Learned estimates of DFT results for materials that may not exist (not simulated directly)

[ML-DFT (r2SCAN)] bcc Cu, lanthanum dissolved at low concentration: solution energy relative to the elemental solute = 2.29 eV
[an ML model of a dielectric-dependent hybrid + spin-orbit coupling] Ba0.5Pb0.5TiO3/SrHf0.5Ti0.5O3 heterostructure, pseudomorphic on Ba0.5Sr0.5TiO3(001) (remark: this method failed a lab check): VBO (Ba0.5Pb0.5TiO3 relative to SrHf0.5Ti0.5O3) = 1.18 eV
[ML-DFT (r2SCAN)] amorphous P23Ge25Se52 (remark: a learned potential made the glass): ε_s = 11.1
[ML-DFT (r2SCAN)] Ag8As2H2Se5S5 [P1, No. 1]: shear modulus G = 9.9 GPa
[ML-DFT (r2SCAN)] ZrB2Mo2WC4 [Cm]: room-temperature resistivity = 49 μΩ-cm
[ML-hybrid DFT (HSE06)] C16H21ClNRu [P-1, No. 2]: estimated energy gap = 3.12 eV
[ML-r²SCAN with HSE06 band edges] HfNi2Ga/c-BN(001) contact (remark: this method failed a lab check): Schottky barrier height for electrons = 3.04 eV
[ML-DFT (r2SCAN)] Ca5In2 [Ibam]: shear modulus G = 19.1 GPa
[ML-r²SCAN+rVV10] Sn0.33W0.24In0.22Al0.21O2.025 glass (remark: a learned potential made the glass): ρ = 6.14 g/cm3
[ML-DFT (r2SCAN)] doubly ordered perovskite NaYNiWO6: shear modulus G = 72 GPa
[ML-DFT (r2SCAN)] RhRu3 [P-6m2, No. 187], (0001) surface: surface energy σ = 2.46 J/m2
[ML-r²SCAN with hybrid band edges] 4H-SiC–a-B0.8Al0.2O1.5 interface (remark: a learned potential made the glass; this method failed a lab check): CBO (B0.8Al0.2O1.5 relative to 4H-SiC) = 2.98 eV
[ML-DFT (PBEsol)] Sc3MnC4 [Immm, No. 71]: shear modulus G = 133 GPa
[ML-DFT (r2SCAN)] Mg5Al8 [I4/m, No. 87]: formation energy per atom = 0.04 eV/atom
[ML-r²SCAN with HSE06's shift] amorphous Zr61P21Hf10In8 oxynitride with 25% N (remark: a learned potential made the glass; this method failed a lab check): estimated Tauc gap = 3.73 eV
[ML-r²SCAN+rVV10] B0.62Y0.21Al0.17O1.5 glass (remark: a learned potential made the glass): formation energy = -2.97 eV/atom